# Neural-network predictions

ML-DFT-r2SCAN run on monoclinic CdInTeRhS6 (Cc) finished: heat of formation = -0.48 eV atom⁻¹
ML-HSE06 + SOC run on interface of Ga0.6875In0.3125As with Al0.875In0.125As (substrate: InP(001)) (remark: this method failed a lab check) finished: conduction-band offset (In0.125Al0.875As minus In0.3125Ga0.6875As) = 0.68 eV
ML-DFT-r2SCAN run on La5IrSe4 (I4/mmm) finished: intrinsic resistivity at 300 K = 55 μΩ-cm
ML-r2SCAN+rVV10 run on amorphous (ZrO2)0.67(BaO)0.33 (remark: a learned potential made the glass) finished: ΔE_f = -3.55 eV atom⁻¹